Properties predicted by machine learning for real and hypothetical materials

## AgSbTeIr2Ru in Pmmn
ML-r2SCAN meta-GGA results
interband contribution to ε_2 at 3 eV: 15

## Ac2Pd4SnAl3 in P-4m2
ML-r2SCAN meta-GGA results
interband contribution to ε_2 at 3 eV: 5.9

## YNi3 in P-4m2
ML-r2SCAN meta-GGA results
interband contribution to ε_2 at 3 eV: 13

## Ba3Au4In4 in Immm
ML-r2SCAN meta-GGA results
interband contribution to ε_2 at 3 eV: 9

## Mg8Cu2In in C2/m
ML-r2SCAN meta-GGA results
interband contribution to ε_2 at 3 eV: 4.8

## Sr3Ca2Ni2 in C2/m
ML-r2SCAN meta-GGA results
interband contribution to ε_2 at 3 eV: 5.3

## Nb4VRh5 in P4/mmm
ML-r2SCAN meta-GGA results
interband contribution to ε_2 at 3 eV: 21

## CaRu2Ge2 in I4/mmm
ML-r2SCAN meta-GGA results
interband contribution to ε_2 at 3 eV: 11

## YNi2Ge in Fm-3m
ML-r2SCAN meta-GGA results
interband contribution to ε_2 at 3 eV: 9

## GdSb2Bi3 in C2/c
ML-r2SCAN+rVV10 results
interband contribution to ε_2 at 3 eV: 15

## LaZn3Ga2 in C2/m
ML-r2SCAN meta-GGA results
interband contribution to ε_2 at 3 eV: 19

## Pt3Al7 in Im-3m
ML-r2SCAN meta-GGA results
interband contribution to ε_2 at 3 eV: 16